# ML estimates for materials that may not exist (not simulated directly)

compound & space group & functional & static dielectric constant κ \\
\hline
lithium gadolinium zinc telluride (LiGdZnTe3) & F-43m & ML-HSEsol & 12.2 \\
C7H8O9PbS & P-1 & ML-r²SCAN & 7.5 \\
lanthanum nickel oxide (LaNiO3) & P2_1/c & ML-r²SCAN+U and HSE06 & 25.5 \\
rubidium yttrium oxide (RbYO2) & R-3m & ML-r²SCAN & 14.2 \\
As2Ba4MgSb2Sn & P-1 & ML-r²SCAN and r²SCAN+rVV10 & 18.4 \\
InS4SiTl & I-4 & ML-r²SCAN & 16.6 \\
Bi2TeSe2 & R-3m & ML-r²SCAN and PBEsol+U & 85 \\
YSBr & Pmmn & ML-r²SCAN+rVV10 and HSE06 & 9.2 \\
MnN2O6Sr & P6_3/m & ML-r²SCAN+U, with HSE06's ε∞ & 8.4 \\
bismuth gallium sulfide (BiGa2S4) & P4/nnc & ML-r²SCAN & 14.9 \\
CKN3O2 & P2_1/c & ML-r²SCAN & 4.52 \\
Ga2Mg2S4Se & P-3m1 & ML-r²SCAN and r²SCAN+rVV10 & 9.5 \\
GeHgNa2O4 & I-42m & ML-r²SCAN & 9.6 \\
B4Lu2O9 & P-1 & ML-r²SCAN & 10.1 \\
BaGeSi3Te9 & P-6c2 & ML-r²SCAN & 13.6 \\
AgGeInSe4 & I-4 & ML-r²SCAN and r²SCAN+rVV10 & 10.4 \\